Estimates, from a fitted model

For each compound: ML-estimated bulk modulus B [GPa]; ML-estimated formation energy [eV/atom]; ML-estimated Young's modulus [gigapascals]
Al<sub>2</sub>As<sub>7</sub>Fe<sub>3</sub>Sr<sub>3</sub> | 59, -0.73, 87
Ti6MnSiN4 (P63/mmc) | 213, -1.45, 330
La0.62Er0.38 (R-3m) | 34.4, -0.07, 46.1
CoFeO<sub>3</sub> | 223, -1.52, 246
RhGeNi | 194, -0.44, 171
H<sub>4</sub>As<sub>4</sub>PBrO<sub>6</sub> | 20.4, -1.00, 26.9
NaAg3(CrO3)2 | 111, -1.43, 103
Ta<sub>0.85</sub>Hf<sub>0.15</sub>C<sub>0.98</sub> | 329, -0.79, 511
cadmium(I) hydride (CdH) (P6<sub>3</sub>mc) | 40.9, 0.11, 41.5
HgSe<sub>0.45</sub>S<sub>0.55</sub> | 55, -0.23, 41.8
Zr<sub>0.75</sub>Sn<sub>0.25</sub>O<sub>2</sub> | 192, -3.34, 204
KIn(SiO<sub>3</sub>)<sub>2</sub> | 86, -2.74, 126
Ta<sub>0.93</sub>Ge<sub>0.07</sub> (Im-3m) | 200, -0.10, 211
K<sub>3</sub>Bi<sub>2</sub>YbO<sub>6</sub> | 54, -2.06, 73
LiCl<sub>2</sub> | 15.8, -1.37, 19.8
RbCl0.61F0.39 | 20.7, -2.47, 24.8
LuNb<sub>2</sub>O<sub>4</sub> | 185, -2.99, 239
Fe<sub>0.963</sub>Ru<sub>0.06</sub>Sb | 95, -0.08, 145
dipalladium oxide (Pd<sub>2</sub>O) | 171, -0.33, 94
CsGaIrO<sub>4</sub> | 60, -1.58, 71
BiAlTeSe<sub>2</sub> | 31.6, -0.57, 39.6
NaV<sub>6</sub>O<sub>13</sub> | 87, -2.48, 103
VN0.9C0.1 | 287, -1.07, 393
calcium tetraboride (CaB<sub>4</sub>) | 153, -0.44, 246
Ca<sub>2</sub>Ti<sub>5</sub>N<sub>8</sub> | 162, -1.61, 255
Fe<sub>1.8</sub>Mg<sub>0.2</sub>SiO<sub>4</sub> | 146, -2.29, 143
YbTl<sub>3</sub>O<sub>3</sub> | 39.2, -1.70, 47.0
Mn(OCl)<sub>2</sub> | 18.8, -1.19, 29.4
La<sub>2</sub>NiP<sub>2</sub> | 87, -1.44, 111
Sn<sub>2</sub>Ni | 96, -0.24, 99
Fe<sub>0.49</sub>B<sub>0.51</sub> | 247, -0.37, 345
Cr2CdC | 156, -0.04, 195